Estimates for ideal, clean interfaces

[surrogate r2SCAN+rVV10] tetragonal Ba2ZrO4(001) on an orthorhombic Sr2Si(001) substrate: interfacial work of separation = 0.77 J/m2
[surrogate r2SCAN+rVV10] hexagonal NbSe2(0001) on a rhombohedral NaHF2(11-20) substrate (remark: this method failed a lab check: work of separation): interfacial work of separation = 0.25 J/m2
[surrogate r2SCAN+rVV10] orthorhombic Ru5Si3(010) on a TiSi2(021) [Cmcm] substrate: interfacial work of separation = 4.4 J/m2
[surrogate r2SCAN+rVV10] rhombohedral KTbS2(10-14) on a tetragonal Bi2O2Se(103) substrate: interfacial work of separation = 0.85 J/m2
[surrogate r2SCAN+rVV10] tetragonal Pd4Se(001) on a NaCl-type HoS(100) substrate: interfacial work of separation = 2.74 J/m2
[surrogate r2SCAN+rVV10] cubic LuMg(100) on a tetragonal YB4(001) substrate: interfacial work of separation = 6.13 J/m2
[surrogate r2SCAN+rVV10] monoclinic Co2Al9(011) on a cubic FeCo(110) substrate: interfacial work of separation = 3.67 J/m2
[surrogate r2SCAN+rVV10] I4/mmm TiAl3(001) on R-3m PtCoO2(01-12): interfacial work of separation = 3.66 J/m2
[surrogate r2SCAN+rVV10] P63/mmc Re(0001) on C2/c CaGa4O7(100) (remark: this method failed a lab check: work of separation): interfacial work of separation = 2.18 J/m2
[surrogate r2SCAN+rVV10] orthorhombic PdGe(011) on an orthorhombic MgTe2O5(010) substrate (remark: this method failed a lab check: work of separation): interfacial work of separation = 0.79 J/m2
[surrogate r2SCAN+rVV10] orthorhombic HfTe5(010) on a monoclinic BiSe2(10-1) substrate (remark: this method failed a lab check: work of separation): interfacial work of separation = 0.31 J/m2
[surrogate r2SCAN+rVV10] pyrite-type PdAs2(100) on an orthorhombic LaOS(201) substrate (remark: this method failed a lab check: work of separation): interfacial work of separation = 0.88 J/m2